- Zr3As4 (Pn-3m, no. 224): ML-HSE06 estimated band-gap energy 0.00 eV
- AlMgCu2Pt2Hf2 (P-4m2, no. 115): ML-r²SCAN modulus of rigidity 42.5 GPa